## NaMnVO4 (P2_1/c, #14)
ML-r2SCAN+U results
electron band mass: 11.1 mₑ

## Ba2SrCa3Te6 (C2/m, #12)
ML-r2SCAN+rVV10 results
electron band mass: 0.38 mₑ

## Mg2BeF6 (Pnma)
ML-r2SCAN+U results
electron band mass: 0.56 mₑ

## KYZrO4 (P-42_1m, #113)
ML-HSE06 with spin-orbit coupling where it matters, over all directions results
electron band mass: 0.75 mₑ

## TlBaHfTaO6 (F-43m, #216)
ML-r²SCAN results
electron band mass: 0.51 mₑ

## Li2TcCl6 (R-3, #148)
ML-r2SCAN+rVV10 results
electron band mass: 6.2 mₑ

## Ba2CdZnO2Te2 (P3m1, #156)
ML-r²SCAN results
electron band mass: 0.222 mₑ

## LaGd4YAg2O10 (Pnma, #62)
ML-r²SCAN results
electron band mass: 0.94 mₑ

## Ba14Be2B2Te7O40 (C2/m, #12)
ML-r²SCAN results
electron band mass: 0.69 mₑ

## KCaAlAsN (P-1, #2)
ML-r²SCAN results
electron band mass: 0.43 mₑ

## BaLa2CoS5 (I4/mcm, #140)
ML-r²SCAN results
electron band mass: 1.93 mₑ

## CdGeAsP (I2_12_12_1, #24)
ML-r²SCAN results
electron band mass: 0.067 mₑ

## Rb2ZnMnF6 (Fm-3m)
ML-r2SCAN+U results
electron band mass: 0.47 mₑ

## Nb3Ge4SbO16 (P-1, #2)
ML-r2SCAN+U results
electron band mass: 3.4 mₑ

## Mg5Si2Rh3F27 (P4)
ML-r²SCAN results
electron band mass: 9.9 mₑ

## K7RbPu14SbO44 (Pc)
ML-r²SCAN results
electron band mass: 5.5 mₑ

## MgSiF5 (P2_1/c, #14)
ML-r2SCAN+U results
electron band mass: 1.19 mₑ

## LiTaF6 (R-3, #148)
ML-r²SCAN results
electron band mass: 23.5 mₑ

## ZnMnCoO4 (Imma)
ML-r²SCAN results
electron band mass: 1.01 mₑ

## AgSn2(PO4)3 (R-3c)
ML-r²SCAN results
electron band mass: 0.44 mₑ

## RbCl5 (Cm, #8)
ML-r2SCAN+rVV10 results
electron band mass: 1.48 mₑ

## FrH2PO4 (Fdd2)
ML-r²SCAN results
electron band mass: 0.43 mₑ

## SnCF6 (R-3, #148)
ML-r2SCAN+U results
electron band mass: 1.04 mₑ

## Be3Te8SeO16F12 (Pm, #6)
ML-r²SCAN results
electron band mass: 2.22 mₑ